Approximate values: calculated results with some random noise added.

In approximate HSE06 + spin-orbit coupling, the conduction band step from Al₀.₉₃₇₅Ga₀.₀₆₂₅As₀.₅₆₂₅P₀.₄₃₇₅ to GaAs associated with Al₀.₉₃₇₅Ga₀.₀₆₂₅As₀.₅₆₂₅P₀.₄₃₇₅/GaAs, coherently strained to (001)-oriented GaAs is -0.16 eV.
The approximate dielectric-dependent hybrid + spin-orbit coupling conduction band step from KTaO₃ to LaScO₃ for KTaO3/LaScO3 on LaScO3(001) (remark: this method failed a lab check: barrier for electrons) is about 2.28 eV.
In the approximate dielectric-dependent hybrid + spin-orbit coupling description of β-Al0.5Ga1.5O3/β-Al0.75In0.25GaO3 on β-Al0.5Ga1.5O3(−201), the conduction band step from β-Al₀.₅Ga₁.₅O₃ to β-Al₀.₇₅In₀.₂₅GaO₃ is about 0.18 eV.
The short answer is that the approximate HSE06 + spin-orbit coupling conduction band step from Zn₀.₂₅Cd₀.₄₃₇₅Mg₀.₃₁₂₅Se to AlAs₀.₆₂₅Sb₀.₃₇₅ for Zn0.25Cd0.4375Mg0.3125Se/AlAs0.625Sb0.375 on InP(110) (remark: this method failed a lab check: barrier for electrons) is about 0.32 eV.
Q: What is the approximate HSE06 + spin-orbit coupling conduction band step from In₀.₆₂₅Al₀.₃₇₅As₀.₅Sb₀.₅ to Al₀.₁₈₇₅Ga₀.₈₁₂₅Sb for In₀.₆₂₅Al₀.₃₇₅As₀.₅Sb₀.₅/Ga₀.₈₁₂₅Al₀.₁₈₇₅Sb, coherently strained to (001)-oriented Al₀.₁₈₇₅Ga₀.₈₁₂₅Sb? A: 0.3 eV.
For reference, the approximate HSE06 + spin-orbit coupling conduction band step from In₀.₂₅Ga₀.₇₅As₀.₃₁₂₅Sb₀.₆₈₇₅ to Al₀.₁₈₇₅Ga₀.₈₁₂₅Sb for In0.25Ga0.75As0.3125Sb0.6875/Al0.1875Ga0.8125Sb on GaSb(001) is 0.51 eV.
Within approximate HSE06 + spin-orbit coupling, the conduction band step from GaP₀.₁₈₇₅Sb₀.₈₁₂₅ to In₀.₂₅Al₀.₇₅Sb for GaSb₀.₈₁₂₅P₀.₁₈₇₅/Al₀.₇₅In₀.₂₅Sb, coherently strained to (001)-oriented GaSb comes to 0.47 eV.
For the conduction band step from β-Al₁.₅In₀.₅O₃ to β-Al₀.₅Ga₁.₅O₃ for β-Al1.5In0.5O3/β-Al0.5Ga1.5O3 on β-Al1.5In0.5O3(010), the approximate dielectric-dependent hybrid + spin-orbit coupling value is about -0.29 eV.
Result for Hg0.0625Zn0.9375S0.1875Se0.8125/Zn0.125Mg0.875S0.875Se0.125 on GaAs(001), approximate HSE06 + spin-orbit coupling level, conduction band step from Hg₀.₀₆₂₅Zn₀.₉₃₇₅S₀.₁₈₇₅Se₀.₈₁₂₅ to Zn₀.₁₂₅Mg₀.₈₇₅S₀.₈₇₅Se₀.₁₂₅: about 0.4 eV.
For the conduction band step from Al₀.₇₅Ga₀.₂₅As to Al₀.₉₃₇₅Ga₀.₀₆₂₅As₀.₈₇₅P₀.₁₂₅ for Ga₀.₂₅Al₀.₇₅As/Al₀.₉₃₇₅Ga₀.₀₆₂₅As₀.₈₇₅P₀.₁₂₅, coherently strained to (001)-oriented GaAs, the approximate HSE06 + spin-orbit coupling value is about -0.16 eV.
The approximate HSE06 + spin-orbit coupling number for the conduction band step from In₀.₄₃₇₅Al₀.₀₆₂₅Ga₀.₅As to Al₀.₆₈₇₅Ga₀.₃₁₂₅As₀.₅₆₂₅P₀.₄₃₇₅ of In₀.₄₃₇₅Al₀.₀₆₂₅Ga₀.₅As/Al₀.₆₈₇₅Ga₀.₃₁₂₅As₀.₅₆₂₅P₀.₄₃₇₅, coherently strained to (001)-oriented GaAs is 0.37 eV.
Note on GaP₀.₁₈₇₅As₀.₈₁₂₅/Al₀.₈₇₅In₀.₁₂₅As, coherently strained to (001)-oriented GaAs: conduction band step from GaAs₀.₈₁₂₅P₀.₁₈₇₅ to In₀.₁₂₅Al₀.₈₇₅As with approximate HSE06 + spin-orbit coupling is about 0.27 eV.
The approximate HSE06 + spin-orbit coupling prediction for the conduction band step from Cd₀.₁₂₅Mg₀.₈₇₅Se₀.₈₇₅Te₀.₁₂₅ to CdS₀.₁₂₅Se₀.₈₇₅ of Cd₀.₁₂₅Mg₀.₈₇₅Se₀.₈₇₅Te₀.₁₂₅/CdSe₀.₈₇₅S₀.₁₂₅, coherently strained to (001)-oriented CdS₀.₁₂₅Se₀.₈₇₅ is about -0.88 eV.
Based on approximate HSE06 + spin-orbit coupling, the conduction band step from GaAs₀.₆₂₅P₀.₃₇₅ to In₀.₂₅Al₀.₃₇₅Ga₀.₃₇₅As₀.₃₇₅P₀.₆₂₅ for GaP₀.₃₇₅As₀.₆₂₅/In₀.₂₅Al₀.₃₇₅Ga₀.₃₇₅As₀.₃₇₅P₀.₆₂₅, coherently strained to (001)-oriented GaAs is estimated at about 0.0 eV.
Note that the approximate HSE06 + spin-orbit coupling conduction band step from GaAs to GaAs₀.₃₇₅P₀.₆₂₅ for GaAs/GaP₀.₆₂₅As₀.₃₇₅, coherently strained to (001)-oriented GaAs is about 0.17 eV.
The approximate HSE06 + spin-orbit coupling functional places the conduction band step from Hg₀.₅Cd₀.₅S to Cd₀.₅Mg₀.₅S for Hg0.5Cd0.5S/Cd0.5Mg0.5S on Zn0.375Mg0.625Se(001) at about 1.09 eV.
In approximate HSE06 + spin-orbit coupling, the conduction band step from CdS₀.₀₆₂₅Se₀.₉₃₇₅ to ZnTe associated with CdS0.0625Se0.9375/ZnTe on ZnTe(001) is 1.52 eV.
